Within ML-r²SCAN, ordered Cs₁.₅Na₃Li₀.₅Cl₃F₂ (space group R3̄m) is found to have an electron effective mass in the ab plane of 0.46 m_e.

Se2TaAu3As4 (space group P-4m2) was studied in ML-r²SCAN, where its interband imaginary permittivity ε″ at 3 eV equals 12.4.

Al₄B₂S₉ (space group P3̄c1) was studied in ML-r²SCAN, where its cv at 298 K equals 0.727 J/(g K).

La3SbP2 (space group Immm) was studied in ML-r²SCAN+rVV10, where its SOC-corrected formation energy equals -1.71 eV per atom.

BBaSSe₂ (space group P4/nmm) was studied in ML-r²SCAN, where its Poisson's ratio ν equals 0.330.

Within ML-r²SCAN, Al₄Ge₆O₁₃Si₁₂Tl₄ (space group Immm) is found to have a density of 4.50 g/cc.

Mg5TiAu6 (space group Immm) was studied in ML-r²SCAN, where its vt equals 1.85 km s⁻¹.

Al₅CaFe₂ (space group I4/mmm) was studied in ML-r²SCAN, where its single-crystal elastic constant C33 equals 137 GPa.